Estimates for ideal, clean interfaces

Calculations on L12 Ni3Si (100)/cubic MgAg (110) with surrogate r2SCAN+rVV10 yield an interface separation energy of 3.23 J/m². With surrogate r2SCAN+rVV10, we obtain for P4/nmm LaSF(001) on Fm-3m CaSe(100) an interface separation energy of 1.25 J/m². Calculations on R-3m PtCoO2(01-12) on I-42d MgGeAs2(100) with surrogate r2SCAN+rVV10 (remark: this method failed a lab check: work of separation) yield an interface separation energy of 1.54 J/m². With surrogate r2SCAN+rVV10, we obtain for Pnma NiSi(001) on P-6m2 TaN(11-20) an interface separation energy of 3.93 J/m². Calculations on cubic ZrC (100)/cubic Rb3AuO (100) with surrogate r2SCAN+rVV10 (remark: this method failed a lab check: work of separation) yield an interface separation energy of 0.73 J/m². With surrogate r2SCAN+rVV10, we obtain for P21/m Ir4Si5(001) on R-3m PtTe(0001) an interface separation energy of 1.1 J/m². Calculations on Pb(001) on OsB2(210) (ruthenium diboride structure) with surrogate r2SCAN+rVV10 (remark: this method has passed no lab check, and failed one on pairs that react) yield a work of interfacial separation per unit area of 1.54 J/m². With surrogate r2SCAN+rVV10, we obtain for pyrochlore La2Zr2O7 (110)/rhombohedral UO2F2 (0001) an interface separation energy of 0.43 J/m². With surrogate r2SCAN+rVV10, we obtain for tetragonal YB4 (100)/orthorhombic BaBr2 (001) (remark: this method failed a lab check: work of separation) an interface separation energy of 0.72 J/m². With surrogate r2SCAN+rVV10, we obtain for Fd-3m Bi2Ir2O7(100) on P6/mmm BaAg5(11-21) an interface separation energy of 1.85 J/m². With surrogate r2SCAN+rVV10, we obtain for rock-salt TbAs (100)/cubic YB12 (100) an interface separation energy of 1.59 J/m². Calculations on orthorhombic ScGe (001)/rhombohedral CaPtF6 (01-12) with surrogate r2SCAN+rVV10 (remark: this method failed a lab check: work of separation) yield an interface separation energy of 3.86 J/m².